Estimates, from a fitted model

Columns: ML-estimated band-gap energy [electronvolts]; ML-estimated Young modulus [gigapascals]; ML-estimated incompressibility [GPa]; ML-estimated formation enthalpy [eV/atom]; ML-estimated volume per atom [Å³]
Al0.37In1.63Se3, 2.01 41.1 33.5 -0.74 28
Co1.8Cu0.2S3, 0.30 129 111 -0.51 15.0
Ca0.9Mn0.1Te, 2.86 60 41.1 -1.7 31
BaLi2SnS3.68Se0.32, 2.85 50 37.9 -1.4 24
BiAsS, 0.58 58 48.8 -0.22 25
SrCdBr4, 4.55 26.2 24.4 -1.7 32
GdB(PO4)2, 7.50 129 97 -3.0 11.6
Zn0.09Cd0.91I2, 3.41 21.4 17.1 -0.71 37
La2Co2B4O11, 3.58 137 125 -2.8 10.8
KBiTe2, 0.58 39.7 28.4 -0.61 36
Pd(AlS2)2, 1.79 61 40.3 -1.1 20
Cu0.204Rb0.476Ag0.3InTe2 (I-42d), 0.99 30.3 22.8 -0.54 35
FeBi(CrO3)3, 1.13 189 169 -1.9 10.8
TlCuSiSe3, 1.65 39.3 34.0 -0.46 24
Li4CdAs2, 1.40 67 38.8 -0.67 18.0
Ga0.01Ca0.99O, 6.90 190 113 -3.3 13.8
CaAgI3, 3.83 21.7 18.9 -1.2 36
Mn0.18Al0.82N, 4.26 260 185 -1.4 10.8
Br5I, 1.95 13.5 8.6 -0.15 35
CuSnSe0.6O2.4, 1.41 101 99 -1.2 13.8
La0.1AlBi24.9O39, 3.09 75 64 -1.3 16.2
(AsH4)2CuBr4 (Cmce), 2.36 15.9 13.0 -0.30 16.8
Os0.05Ar0.95, 8.32 6.3 3.88 -0.72 37
GeSe0.47Te0.53, 0.64 37.1 40.8 -0.20 25